Surrogate-model predictions

Task: estimate the estimated HSE06 result for Au on Si's site next to a vacancy of C in 4H-SiC (space group P63mc).
Answer: E$_{b}$ (($\mathrm{Au_{Si}}$–$\mathrm{V_{C}}$)$^{×}$ formed from $\mathrm{Au_{Si}}$′ + $\mathrm{V_{C}}^{•}$, isolated defects minus complex) 3.93 eV

Task: estimate the ML-predicted HSE06 result for $\mathrm{Y_{Hf}}$–$\mathrm{Na_{i}}$ in baddeleyite-type HfO$_{2}$.
Answer: E$_{b}$ (($\mathrm{Y_{Hf}}$–$\mathrm{Na_{i}}$)′′ formed from $\mathrm{Y_{Hf}}$′ + $\mathrm{Na_{i}}$′, isolated defects minus complex) 0.02 eV